Estimates, from a fitted model

For each compound: ML-estimated enthalpy of formation ΔH_f [eV per atom]; ML-estimated average atomic volume [Å³]; ML-estimated total thermal conductivity [W/(m K)]; ML-estimated modulus of rigidity [GPa]
RbBaF3 -3.64, 22.0, 1.89, 17.4
Li3WNO3 (Pmn2_1) -1.96, 11.90, 3.52, 29.8
HgCIO -0.45, 25.5, 1.24, 6.7
Ce0.93Sc0.07O1.95 (Fm-3m) -3.80, 13.18, 9.2, 82
Gd3Zr (P6_3/mmc) -0.09, 30.1, 8.5, 24.6
Fe2Se (Fd-3m) -0.20, 14.67, 4.41, 29.7
NbDy3 -0.02, 27.6, 8.0, 23.3
TaCd2 (Pnnm) 0.12, 19.35, 20.4, 53
FeAg3N2 0.33, 13.99, 4.48, 29.2
Rb2CrGa6O13 -2.14, 14.22, 2.33, 35.2
VBe -0.13, 10.85, 52, 94
CeBr4 -1.88, 33.1, 0.93, 8.4
BiIr5 (P6/mmm) 0.13, 16.07, 14.3, 94
Yb2SnO5 -3.14, 13.28, 4.00, 68
KPd13 -0.02, 15.83, 41.9, 47.8
TiBi2O5 (Cmc2_1) -2.04, 14.51, 1.55, 39.8
La0.56Nd1.44O3 -3.73, 16.05, 2.03, 49.6
CrF6Li3 -3.13, 10.13, 2.44, 33.2
Ca3Bi2O6 -2.34, 16.00, 2.02, 33.0
KRb2Gd2Sc2F15 -4.00, 15.61, 1.73, 25.8
Li3Ni5Sn2Ti2 -0.43, 13.80, 10.7, 58
Ti2PtCo (Pm-3m) -0.65, 14.54, 16.3, 48.4
Y3SiCl3O5 -3.41, 15.59, 2.53, 44.4
NbAl1.8Cu0.2 -0.41, 15.94, 15.4, 91
MgZn2S3O12 -1.88, 11.58, 2.28, 40.2
Gd3P11 (Immm) -0.80, 20.0, 3.50, 41.1
Pr(NaO)3 (P6_3/m) -2.34, 15.14, 2.71, 34.9
ZrCl0.6Zn2.4 -0.65, 17.39, 13.2, 47.2
Al3Ga -0.04, 17.02, 134, 28.7
Cu0.2Ba1.8O2 -2.67, 20.1, 1.20, 33.6
Ba3Al4 -0.28, 31.4, 5.4, 20.5
K3CoRe3O13 -1.86, 16.44, 1.52, 15.3